Surrogate-model predictions

formula; method; remark; result
Im-3m Mo(100) on Pnna GeAsSe(001); ML-r2SCAN+rVV10; this method failed a lab check: work of separation; work of separation per unit area 2.7 J m⁻²
Imma Zn2SnO4(001) [spinel (100)] on Pm-3m Na3OCl(100); ML-r2SCAN+rVV10; -; work of separation per unit area 1.77 J m⁻²
CaCu5-type YCo5 (11-21) on top of hexagonal Zr (10-11); ML-r2SCAN+rVV10; -; work of separation per unit area 4.22 J m⁻²
hexagonal Ti (0001) on top of cubic RuAl (110); ML-r2SCAN+rVV10; -; work of separation per unit area 5.09 J m⁻²
Os(0001) on Al2SiO5(101) (andalusite structure); ML-r2SCAN+rVV10; this method failed a lab check: a work of adhesion's change between two substrates; interface separation energy 1.05 J m⁻²
tetragonal SrWO4 (101) on top of cubic RbBr (100); ML-r2SCAN+rVV10; -; work of separation per unit area 0.42 J m⁻²
rock-salt ThSe (100) on top of C49 ZrSi2 (001); ML-r2SCAN+rVV10; -; work of separation per unit area 1.61 J m⁻²
hexagonal NbN (10-10) on top of C15 LuIr2 (110); ML-r2SCAN+rVV10; -; work of separation per unit area 3.02 J m⁻²